These calculated values have been blurred a little, so none is exact.

We report the approximate r2SCAN+rVV10 work of separation for Im-3m Mo(110) on Pm-3m Sr3SnO(110) as about 0.90 J/m².
Approximate r2SCAN+rVV10 | P4/mmm TiAl(110) deposited on Pbam PbZrO₃(100) (remark: this method failed a lab check: work of separation) | work of separation | about 1.01 J/m²
Evaluating the work of separation for I4/mmm BaO₂(110) deposited on I4/mmm Sr₄As₂O(110) with approximate r2SCAN+rVV10 gives about 0.97 J/m².
For Pm-3m BaZrO₃(100) deposited on P4/nmm SnO(001), we find the approximate r2SCAN+rVV10 work of separation to be 0.59 J/m².
Checked the approximate r2SCAN+rVV10 work of separation for C2/m NbTe₂(20-1) deposited on P6₃mc ZnS(10-10) [4H polytype] (remark: this method failed a lab check: work of separation) and got 0.39 J/m².
For the work of separation of Pnma SrRuO3(100) on Pnma YCrO3(001) (remark: this method failed a lab check: work of separation), approximate r2SCAN+rVV10 yields about 4.0 J/m².
For the work of separation for Fm-3m ZrC(100) deposited on P2₁/c SrBiO₃(010) (remark: this method failed a lab check: work of separation), the approximate r2SCAN+rVV10 value is about 2.28 J/m².
Based on approximate r2SCAN+rVV10, the work of separation for P4₂/mnm IrO₂(100) deposited on F-43m NbRuSb(110) (remark: this method failed a lab check: work of separation) is estimated at about 3.59 J/m².
The approximate r2SCAN+rVV10 prediction for the work of separation of Fm-3m Ca(111) on P-62m CaAgP(0001) (remark: this method failed a lab check: work of separation) is about 1.54 J/m².
The approximate r2SCAN+rVV10 work of separation for BL CaHI is 0.73 J/m².
Within the approximate r2SCAN+rVV10 approximation, the work of separation for I4₁/amd MoB(001) deposited on R-3m SrNiF₆(11-20) (remark: this method failed a lab check: work of separation) takes the value 2.36 J/m².
Our approximate r2SCAN+rVV10 estimate of the work of separation for P42/mnm IrO2(110) on Pm-3m CuAu3(100) is about 2.30 J/m².
Estimated work of separation for Cc Cu2GeSe3(010) on Pnma GeSe(001) (approximate r2SCAN+rVV10): 0.62 J/m².
For reference, the approximate r2SCAN+rVV10 work of separation for LiNbO₃(11−20) with an Ag(001) overlayer (remark: this method failed a lab check: a work of adhesion's change between two substrates) is about 1.4 J/m².
For reference, the approximate r2SCAN+rVV10 work of separation for I4/mcm Ni₂B(101) deposited on Pm-3m ScRh₃(100) is 4.82 J/m².
Method: approximate r2SCAN+rVV10; property: work of separation; structure: Fd-3m MgAl₂O₄(100) deposited on P4/nmm CaHI(001); value: about 1.0 J/m².
Approximate r2SCAN+rVV10 | P4/nmm TaMoN(001) deposited on Im-3m Ra(110) | work of separation | about 0.93 J/m²
